Estimates for ideal, clean interfaces

crystal; method; remark; result
Pd(001) on a B-terminated AlB₂(0001) substrate; ML-r2SCAN+rVV10; this method has passed no lab check, and failed one on pairs that react; reversible work per unit area to separate the interface into two free surfaces 3.69 J/m^2
P4/mmm BaNb₄O₆(001)/P3̄m1 TiS₂(0001) interface; ML-r2SCAN+rVV10; this method failed a lab check: work of separation; work per unit area to separate the interface into two free surfaces 1.4 J/m^2
P4/mmm TaRu(111)/P4₂/mnm MgF₂(100) interface; ML-r2SCAN+rVV10; this method failed a lab check: work of separation; work per unit area to separate the interface into two free surfaces 0.98 J/m^2
Fm3̄m RbBr(110)/F4̄3m ZnTe(110) interface; ML-r2SCAN+rVV10; -; work per unit area to separate the interface into two free surfaces 0.22 J/m^2
Fm3̄m TiN(100)/P6₃/mmc Nd(0001) interface; ML-r2SCAN+rVV10; -; work per unit area to separate the interface into two free surfaces 1.68 J/m^2
Fm3̄m Ir(111)/Fm3̄m AgBr(100) interface; ML-r2SCAN+rVV10; this method failed a lab check: work of separation; work per unit area to separate the interface into two free surfaces 1.45 J/m^2
Au(001) on a 4H-type SiC(112̄0) substrate; ML-r2SCAN+rVV10; this method failed its lab check; reversible work per unit area to separate the interface into two free surfaces 2.33 J/m^2
I4/mcm CoSn₂(110)/Fddd RuAl₂(001) interface; ML-r2SCAN+rVV10; this method failed a lab check: work of separation; work per unit area to separate the interface into two free surfaces 2.35 J/m^2
Pm-3n Mo3Ge(111) on R-3m NaInSe2(01-12); ML-r2SCAN+rVV10; this method failed a lab check: work of separation; work per unit area to separate the interface into two free surfaces 2.07 J/m^2
Ca(001) on YOF(0001) (rhombohedral oxyfluoride structure); ML-r2SCAN+rVV10; this method failed a lab check: a work of adhesion's change between two substrates; reversible work per unit area to separate the interface into two free surfaces 0.63 J/m^2
C2/m Ni3Sn4(100) on R-3c Ti2O3(01-12); ML-r2SCAN+rVV10; -; work per unit area to separate the interface into two free surfaces 1.79 J/m^2
P-3m1 Ti2O(01-11) on I4/mcm KN3(112); ML-r2SCAN+rVV10; this method failed a lab check: work of separation; work per unit area to separate the interface into two free surfaces 0.78 J/m^2
Cmc2₁ Ag₂GeS₃(110)/I4₁/amd LuVO₄(100) interface; ML-r2SCAN+rVV10; -; work per unit area to separate the interface into two free surfaces 0.6 J/m^2
I41md TaP(101) on F-43m ZnSe(110); ML-r2SCAN+rVV10; this method failed a lab check: work of separation; work per unit area to separate the interface into two free surfaces 1.08 J/m^2
Pm3̄m ScAl₃(100)/P4̄m2 Si₃Ge(210) [diamond structure (310)] interface; ML-r2SCAN+rVV10; this method failed a lab check: work of separation; work per unit area to separate the interface into two free surfaces 2 J/m^2
P2₁/c TaON(100)/Pnma YAlO₃(100) interface; ML-r2SCAN+rVV10; -; work per unit area to separate the interface into two free surfaces 1.46 J/m^2